Estimates, from a fitted model

ML-estimated high-frequency dielectric constant
LiFe3F10, 2.5
ZnGa<sub>0.8</sub>Lu<sub>1.2</sub>S<sub>4</sub>, 5.6
Ga<sub>0.09</sub>N<sub>0.91</sub>, 2.6
Y<sub>3</sub>Si<sub>6</sub>N<sub>11</sub>, 4.8
AgSmS<sub>2</sub>, 7.1
PbPd<sub>3</sub>CsBr<sub>9</sub>, 4.8
Cl<sub>5</sub>Br, 3.7
CuGd<sub>2</sub>S<sub>4</sub>, 7.8